Read every value below as a machine-learned estimate of what the stated method would give, not as a calculation or measurement. Some random noise has been added.

The neutral-pair binding energy for an added zinc atom on top of the layer taken up by the Mo vacancy in 1L-MoS2, according to surrogate HSE06, is 4.4 eV.
If you need the binding energy of the complex (energy cost of separating the pair) for neutral pair from neutral constituents for S on O's site next to interstitial Nb in rutile GeO2 (P42/mnm), surrogate HSE06 gives 0.5 eV.
Property: Eb for neutral pair from neutral constituents (positive means attraction); system: a complex of Cu incorporated on the Y sublattice and As incorporated on the O sublattice (Cu_Y–As_O) in C-type O3Y2; surrogate HSE06 value: 2.83 eV.
Surrogate HSE06 | the gold–sulfur complex (Au_Ga–S_P) in zincblende GaP | binding energy (positive if they attract) (between neutral defects) | 1.9 eV
Method: surrogate HSE06; property: binding energy (positive means attraction) for neutral defects; structure: interstitial Cu next to interstitial Mo in α-Al2O3 (R-3c); value: -0.07 eV.
For the Ba-In pair (Ba_Sn–In_Sn) in α-tin monoxide, we find the surrogate HSE06 association energy for neutral pair from neutral constituents (positive means attraction) to be 0.28 eV.
Within the surrogate HSE06 approximation, the binding energy (positive if they attract) (between neutral defects) for the La_Ga-Ta_i complex in beta-gallium(III) oxide takes the value about 0.4 eV.
If you need the pair binding energy (energy released on pairing) for neutral pair from neutral constituents for As on Be's site next to F on O's site in wurtzite BeO (P63mc), surrogate HSE06 gives 1.5 eV.
Within the surrogate HSE06 approximation, the binding energy Eb (> 0 is attractive) for neutral defects for substitutional H paired with substitutional vanadium in diamond (carbon) takes the value about 8.3 eV.
Next is the tin–gold complex (Sn_Y–Au_i) in C-type Y2O3, where surrogate HSE06 puts the binding energy of the complex for neutral defects (energy cost of separating the pair) at 3.16 eV.
As for Bi on Si's site next to Sr on Si's site in 3C-SiC (F-43m), the Eb (energy released on pairing) for neutral pair from neutral constituents with surrogate HSE06 comes out at 1.5 eV.
Modelling the Zr_i–W_Zr pair in zircon-type ZrSiO4 with surrogate HSE06, one finds that the pairing energy (energy cost of separating the pair) for neutral defects is 4.76 eV.
For reference, the surrogate HSE06 binding energy Eb (neutral pair from neutral constituents, isolated defects minus complex) for the Crᵢ-Ruᵢ associate in zinc-blende ZnSe is about 2.27 eV.
If you need the binding energy (positive if they attract) (between neutral defects) for an O vacancy neighboring Zn replacing Al in rhombohedral AlLaO$_3$ (#167), surrogate HSE06 gives about 4.0 eV.
Property: binding energy E_b (> 0 is attractive) for neutral defects; system: an As-for-N substitution adjacent to a Li-for-Si substitution in β-silicon nitride; surrogate HSE06 value: 4.0 eV.
For the (Au(Si) + Mo(Si)) complex in hafnon (hafnium silicate), we find the surrogate HSE06 binding energy (positive if they attract) (between neutral defects) to be about 2.07 eV.
The table lists the surrogate HSE06 binding energy (positive if they attract) (between neutral defects) for the Pt interstitial next to P at the Te position (Ptᵢ–P_Te) in zincblende CdTe (F4̄3m) as about 1.3 eV.
Note on interstitial Hf next to interstitial Ta in zinc-blende InP (F-43m): pairing energy (neutral defects, positive if bound) with surrogate HSE06 is 1.0 eV.
